Machine-learning estimates, not calculations

1. P4/nmm HfSiS(001) on Im-3m Na(110): ML-predicted r2SCAN+rVV10 interfacial work of separation 0.8 J m⁻²
2. Pa-3 PdAs2(100) on R-3m PtCoO2(0001): ML-predicted r2SCAN+rVV10 interfacial work of separation 4 J m⁻²
3. Re(0001) on OsO2(101) (rutile structure): ML-predicted r2SCAN+rVV10 (remark: this method has passed no lab check, and failed one on pairs that react) interfacial work of separation 3.6 J m⁻²
4. cubic LuPd(110) on hexagonal ZnO(10-10): ML-predicted r2SCAN+rVV10 (remark: this method failed a lab check: work of separation) interfacial work of separation 2.2 J m⁻²